Machine-learning estimates, not calculations

orthorhombic cobalt monoboride (210)/cubic cadmium telluride (110) interface | ML-predicted r2SCAN+rVV10 (remark: this method failed a lab check: work of separation) | ideal work of separation: 1.04 J m⁻²
lithium(110)/carbon(001) (diamond structure) | ML-predicted r2SCAN+rVV10 (remark: this method failed its lab check) | ideal work of separation: 2.6 J m⁻²
cubic LaZn(100)/orthorhombic Mg2PN3(100) interface | ML-predicted r2SCAN+rVV10 (remark: this method failed a lab check: work of separation) | ideal work of separation: 1.68 J m⁻²
tetragonal iridium oxide (101)/tetragonal Ga2AsP(001) [zincblende (100)] interface | ML-predicted r2SCAN+rVV10 (remark: this method failed a lab check: work of separation) | ideal work of separation: 1.58 J m⁻²
rhombohedral bismuth telluride (0001)/rhombohedral Ca2PI(0001) interface | ML-predicted r2SCAN+rVV10 | ideal work of separation: 0.16 J m⁻²
Im-3m Mo(110) on Pa-3 MgSe2(110) | ML-predicted r2SCAN+rVV10 (remark: this method failed a lab check: work of separation) | ideal work of separation: 2.88 J m⁻²
cubic LaZn(100)/orthorhombic zirconia(100) interface | ML-predicted r2SCAN+rVV10 (remark: this method failed a lab check: work of separation) | ideal work of separation: 2.42 J m⁻²
I4/mmm MoSi2(001) on P63/mmc Ti2GaC(10-10) | ML-predicted r2SCAN+rVV10 | ideal work of separation: 2.7 J m⁻²
Pm-3m ScAl3(111) on Pm-3m NbO(100) | ML-predicted r2SCAN+rVV10 | ideal work of separation: 3.09 J m⁻²
cubic iron(110)/tetragonal RuIn3(101) interface | ML-predicted r2SCAN+rVV10 (remark: this method failed a lab check: work of separation) | ideal work of separation: 2.67 J m⁻²
tetragonal dizirconium silicide (101)/monoclinic Ni3Sn4(20-1) interface | ML-predicted r2SCAN+rVV10 | ideal work of separation: 3.03 J m⁻²
rhombohedral PtCoO2(0001)/monoclinic tantalum diantimonide (20-1) interface | ML-predicted r2SCAN+rVV10 | ideal work of separation: 3.96 J m⁻²
tetragonal yttrium disilicide (001)/cubic zinc diselenide (100) interface | ML-predicted r2SCAN+rVV10 (remark: this method failed a lab check: work of separation) | ideal work of separation: 1.76 J m⁻²
P63/mmc Ti(10-10) on P4/nmm BiOCl(001) | ML-predicted r2SCAN+rVV10 (remark: this method failed a lab check: work of separation) | ideal work of separation: 1.76 J m⁻²
cubic iron(111)/orthorhombic Zr2Se(010) interface | ML-predicted r2SCAN+rVV10 | ideal work of separation: 3.62 J m⁻²
cubic niobium(110)/rhombohedral RbSmSe2(0001) interface | ML-predicted r2SCAN+rVV10 (remark: this method failed a lab check: work of separation) | ideal work of separation: 0.32 J m⁻²
orthorhombic zirconium digermanide (010)/cubic PrPt2(100) interface | ML-predicted r2SCAN+rVV10 | ideal work of separation: 3.42 J m⁻²
cubic yttrium dihydride (110)/cubic ruthenium monosilicide (100) interface | ML-predicted r2SCAN+rVV10 (remark: this method failed a lab check: work of separation) | ideal work of separation: 2.38 J m⁻²
tetragonal ditantalum boride (211)/orthorhombic indium monosulfide (010) interface | ML-predicted r2SCAN+rVV10 (remark: this method failed a lab check: work of separation) | ideal work of separation: 2.93 J m⁻²
P21/m TaSe3(001) on F-43m BeS(100) | ML-predicted r2SCAN+rVV10 (remark: this method failed a lab check: work of separation) | ideal work of separation: 0.38 J m⁻²
cubic SmRh(110)/orthorhombic lanthanum yttrium oxide (100) interface | ML-predicted r2SCAN+rVV10 (remark: this method failed a lab check: work of separation) | ideal work of separation: 1.78 J m⁻²
Cmcm ZrSi(010) on Fd-3m SrPd2(100) | ML-predicted r2SCAN+rVV10 | ideal work of separation: 2.98 J m⁻²
cubic YbIn(110)/cubic nickel disilicide (110) interface | ML-predicted r2SCAN+rVV10 | ideal work of separation: 2.38 J m⁻²
hexagonal niobium nitride (10-10)/cubic PrMg(110) interface | ML-predicted r2SCAN+rVV10 | ideal work of separation: 2.56 J m⁻²
tetragonal Hf3Ge2(100)/orthorhombic Pd3S(001) interface | ML-predicted r2SCAN+rVV10 | ideal work of separation: 3.99 J m⁻²
barium(110)/V-terminated SrVO3(001) (cubic perovskite type) | ML-predicted r2SCAN+rVV10 (remark: this method has passed no lab check, and failed one on pairs that react) | ideal work of separation: 2.14 J m⁻²
rhombohedral sodium bifluoride (11-20)/trigonal gallium phosphate (10-10) interface | ML-predicted r2SCAN+rVV10 | ideal work of separation: 1.14 J m⁻²
orthorhombic bismuth sulfide (100)/cubic zinc sulfide (100) interface | ML-predicted r2SCAN+rVV10 | ideal work of separation: 0.42 J m⁻²
Pm-3m ScPd3(111) on P63/mmc V2AlC(0001) | ML-predicted r2SCAN+rVV10 | ideal work of separation: 4.57 J m⁻²
hexagonal CoSn(10-10)/tetragonal platinum manganese (110) interface | ML-predicted r2SCAN+rVV10 | ideal work of separation: 3.56 J m⁻²
hexagonal tungsten carbide (10-11)/tetragonal dititanium nitride (210) interface | ML-predicted r2SCAN+rVV10 | ideal work of separation: 4.57 J m⁻²
hexagonal beryllium(0001)/hexagonal tantalum disulfide (0001) interface | ML-predicted r2SCAN+rVV10 | ideal work of separation: 0.71 J m⁻²